ML-r²SCAN+rVV10 predicts that a neutral Te vacancy in PrSbTe (P4/nmm, #129) (Te-rich limit) has a formation energy E_f of 2.41 eV. ML-r2SCAN meta-GGA predicts that a neutral P vacancy in Cu3AsP (P4/nmm) (P-rich) has a formation energy E_f of 0.77 eV. ML-r2SCAN meta-GGA predicts that a neutral Se vacancy in In2Ga4Te6Se3 (P61) (Se-rich) has a formation energy E_f of 2.00 eV. ML-r2SCAN meta-GGA predicts that a neutral As vacancy in As2Mn2O3Se2 (P-31c, #163) (As-rich limit) has a formation energy E_f of 1.39 eV. ML-r2SCAN meta-GGA predicts that a neutral Rh vacancy in Rh3Cr (Pm-3m, #221) (Rh-rich limit) has a formation energy E_f of 2.24 eV. ML-r2SCAN meta-GGA predicts that a neutral S vacancy in PdSiS3 (Cmmm, #65) (S-rich limit) has a formation energy E_f of 2.38 eV. ML-r2SCAN meta-GGA predicts that a neutral Ti vacancy in Ti2Co2BaAl3 (C2/m) (Ti-rich) has a formation energy E_f of 2.57 eV. ML-r2SCAN meta-GGA gives a neutral O vacancy in SnGeO4 (P2_1/c, #14) (O-rich limit) a formation energy E_f of 4.32 eV.